Estimated by a model fitted to DFT

1. P4/nmm CuMnAs(100)/Im-3m Cs(100): ML-predicted r2SCAN+rVV10 work of interfacial separation 0.72 J/m²
2. P-3m1 Ag2F(10-10) on P63/mmc NiSb(10-11): ML-predicted r2SCAN+rVV10 work of interfacial separation 1.64 J/m²
3. I4/mcm Ni2B(110)/R-3m BaSiF6(11-20): ML-predicted r2SCAN+rVV10 (remark: this method failed a lab check: work of separation) work of interfacial separation 0.52 J/m²
4. Pm-3m YMg(110)/P63/mmc Zn(0001): ML-predicted r2SCAN+rVV10 work of interfacial separation 2.01 J/m²